# Predictions of a model fitted to DFT for real and hypothetical materials (not calculations)

| Compound | Space group | System | Theory | Defect formation energy [eV] |
|---|---|---|---|---|
| TiN | No. 187 | Va_N×, N-rich | ML-DFT (r2SCAN) | 3.7 |
| HfSiSe | No. 129 | Va_Hf×, Hf-rich | ML-DFT (r2SCAN) | 4.4 |
| HfP | No. 109 | Va_P×, P-rich | ML-DFT (r2SCAN) | 4.0 |
| Sr2ScSbO6 | P21/c | neutral Sb vacancy, Sb-rich | ML-r²SCAN+rVV10 | 12.2 |
| Bi2Te2Se | P63/mmc | neutral Se vacancy, Se-rich | ML-DFT (r2SCAN) | 2.2 |
| BiTl | No. 186 | Va_Bi×, Bi-rich | ML-r²SCAN+rVV10 | 1.1 |
| Zr5Li2N7 | No. 139 | Va_N×, N-rich | ML-DFT (r2SCAN) | 3.1 |
| C4O2N10 | No. 14 | Va_O×, O-rich | ML-DFT (r2SCAN) | 1.8 |
| Re2GaNb3Sb3 | No. 81 | Va_Ga×, Ga-rich | ML-r²SCAN+rVV10 | 2.4 |
| Fe2Mg2Y2Nd2Sr2O15 | No. 147 | Va_O×, O-rich | ML-r²SCAN+rVV10 | 1.7 |
| PtAu14Ag | No. 38 | Va_Pt×, Pt-rich | ML-DFT (r2SCAN) | 0.4 |
| OsCrMn8Br3O15 | No. 2 | Va_Os×, Os-rich | ML-DFT (r2SCAN) | 3.4 |